Estimated by a model fitted to DFT

formula; functional; remark; ideal work of separation [J/m2]
cubic Fe4N(111)/cubic InSb(110) interface; surrogate r2SCAN+rVV10; this method failed a lab check: work of separation; 2.18
tetragonal YSi2(001)/hexagonal KSnAs(10-10) interface; surrogate r2SCAN+rVV10; this method failed a lab check: work of separation; 0.8
hexagonal MoC(10-10)/orthorhombic SrTa2O6(100) interface; surrogate r2SCAN+rVV10; this method failed a lab check: work of separation; 0.77
cubic Ta(110)/tetragonal MnPt(001) interface; surrogate r2SCAN+rVV10; -; 4.66
hexagonal ZrNi3(10-10)/tetragonal GeO2(101) interface; surrogate r2SCAN+rVV10; this method failed a lab check: work of separation; 2.83
Pm-3n V3Ge(110) on Imm2 Cu2GeTe3(010); surrogate r2SCAN+rVV10; -; 3.36
Pb(001)/Sn-terminated orthorhombic perovskite-type SrSnO3(010) interface; surrogate r2SCAN+rVV10; this method failed a lab check: a work of adhesion's change between two substrates; 0.91
cubic NiSi2(111)/tetragonal Mo2N(100) interface; surrogate r2SCAN+rVV10; -; 2.73
cubic Pt(111)/cubic RhSi(110) interface; surrogate r2SCAN+rVV10; -; 3.68
cubic ThGe(100)/tetragonal TiGa3(101) interface; surrogate r2SCAN+rVV10; -; 2
tetragonal ZrS(001)/cubic PrPt2(110) interface; surrogate r2SCAN+rVV10; -; 1.46
cubic TbHg(110)/cubic BeSe(110) interface; surrogate r2SCAN+rVV10; this method failed a lab check: work of separation; 1.34
CoAl(110)/fluorite-type CoSi2(111) interface; surrogate r2SCAN+rVV10; this method has passed no lab check, and failed one on pairs that react; 3.65
rhombohedral GeSb2Te4(0001)/hexagonal Si3N4(10-10) interface; surrogate r2SCAN+rVV10; -; 0.74
tetragonal Mo3B2(201)/cubic ScNiBi(110) interface; surrogate r2SCAN+rVV10; this method failed a lab check: work of separation; 3.1
cubic LiBr(100)/orthorhombic V2MoO8(010) interface; surrogate r2SCAN+rVV10; -; 0.4